Values estimated by a neural network for real and hypothetical materials.

ML-RPBE run on intermetallic ZrOsAl (100) surface (space group Amm2, no. 38) finished: CO adsorption energy (RPBE) = -1.76 eV
ML-DFT (r2SCAN) run on Ba3In7Ga4 (space group C2221) finished: estimated E_gap = 0.00 eV
ML-DFT (r2SCAN) run on titanium nickel antimonide Ti3Ni3Sb4 (space group I-43d, no. 220), T/K = 300 finished: lattice thermal conductivity without isotope scattering = 2.93 W/mK
ML-r2SCAN+rVV10 run on AsCdClSe2 (space group Amm2, no. 38) finished: ΔHf = -0.60 eV per atom
ML-hybrid DFT (HSE06) run on lithium hafnium beryllium nitride Li12HfBe4N8 (space group I41/amd, no. 141) finished: optical permittivity ε_opt = 4.21
ML-r2SCAN+rVV10 run on glassy (Ta2O5)0.85(Nb2O5)0.15 (remark: a learned potential made the glass) finished: Young's modulus E = 88 GPa
ML-DFT (r2SCAN) run on aluminum titanium niobium oxide AlTiNbO6 (space group I4, no. 79), T/K = 300 finished: lattice thermal conductivity without isotope scattering = 5.9 W/mK
ML-r2SCAN+rVV10 run on ordered Ga0.5Al1.5Te3 (space group Pm, no. 6), neutral v_Te defect, Te-rich regime finished: E_form = 1.64 eV